Predictions of a model fitted to DFT for possibly hypothetical materials (not first-principles results)

According to ML-r²SCAN, Ga2 S3 Se1 Sr1 in Fddd, no. 70 has a modulus of rigidity (G) of 23.1 GPa.
At the ML-r2SCAN+rVV10 level, Ga1 In2 Te4 Tl1 in I222, no. 23 shows a directionally averaged lattice thermal conductivity κ_l at room temperature for a monoisotopic composition (Peierls–Boltzmann equation, r2SCAN) of 0.41 W/(m·K).
According to ML-r2SCAN+rVV10 with HSE06 band edges, the 1L MoTe2/Nb(100) interface (remark: this method failed a lab check) has an E_c − E_F at the interface of 0.66 eV.
At the ML-r2SCAN+rVV10 level, the (310) surface of Ca3LaAsSe3 in I-43m shows a surface energy σ of 0.84 J/m².
At the ML-r2SCAN with HSE06 band edges level, substitutional Al on the Si site (AlSi) in Cd1 N1 P1 Si1 in Cc, no. 9 (remark: further charges may be stable) shows a (0/−) thermodynamic transition level above the valence band edge of 0.19 eV.
At the ML-r2SCAN+rVV10 level, Ca1 Ge1 Sn1 in P-3m1, no. 164 shows an E_f of -0.53 eV/atom.
At the ML-r²SCAN level, Rh/Yb site exchange in C2 O6 Rh1 Yb1 in P-1, no. 2 (charge: 0) shows an antisite pair formation energy (nearby sites) of 2.26 eV.
According to ML-r2SCAN+rVV10 with HSE06 band edges, orthorhombic Sr2PdO3(001) covered by tetragonal NbP(001) (remark: this method failed a lab check) has an E_c − E_F at the interface of 0.50 eV.